CsPbF3(100) [Pm-3m]/KHoS2(0001) [R-3m] stack by ML-r2SCAN+rVV10 (remark: this method failed a lab check) => work of separation W_sep 0.66 J/m²
amorphous Ge0.24As0.28Se0.48 by ML-r2SCAN+rVV10 (remark: a learned potential made the glass) => elastic modulus 20.6 GPa
AgV3Al9 [P63/m] by ML-r²SCAN => heat of formation -0.18 eV atom⁻¹
BiOS [Cmce], neutral bismuth-site vacancy (V_Bi), Bi-rich by ML-r²SCAN => formation energy E_f 2.46 eV
AlZnNaN2 [P21/c], aluminum-site vacancy (V_Al) by ML-r2SCAN with HSE06 band edges (remark: further charges may be stable) => E(0/-1) - E_VBM 1.21 eV
AuPd9AgCu9Mn4 [Cmm2] by ML-r²SCAN => estimated band gap 0.00 eV
P4/mmm FePt(001) on F-43m InSb(110), fit 2 by ML-r2SCAN+rVV10 with HSE06 band edges (remark: this method failed a lab check) => Ec − EF at the interface -0.26 eV
BeLi4F6 [P-1] by ML-r²SCAN => bulk modulus B0 47.4 GPa